Estimates, from a fitted model

ML-estimated bandgap [eV]
Si3Ga6Cu2Ge3Se20 is 2.0
ZnHg₂SO₆ is 3.5
Ag₂In₂S₆Sn is 1.7
ErGdAgS₃ is 2.2
ZrZnAg₂Te₄ is 1.1
Cs5SbF4S12 is 2.3
Li₂CdSnS₂Se₂ is 2.5
NaZnIn₂PS₇ is 3.0
Ba0.46Si2Sr0.54 is 1.1
AlBi₂Se₂ is 0.44
Sn₀.₃₂Ge₀.₆₈S is 1.4
GaP₀.₇₃Sb₀.₂₇ is 1.7
SrLaTlSe₃ is 2.2
SiGe₀.₉₉Sn₀.₀₁S₄ is 3.5
Rb₃ClO₅ is 6.0
MnP₀.₉₅I₀.₀₅Se₃ is 2.3
CsGeLaSe4 is 2.5
YAgZrS₃.₈Se₀.₂ is 1.8
Li3Nb3Zn3Rh4Se18 is 1.0
MgTa₂Pb₃O₉ is 3.7
Tl₄S₃Pb is 0.8
MgHg₃C₆S₆N₆Cl₂ (space group R3c, rhombohedral) is 3.5
RbLiZrS₃ is 2.3
Ga0.08Al0.92AgTe2 is 2.1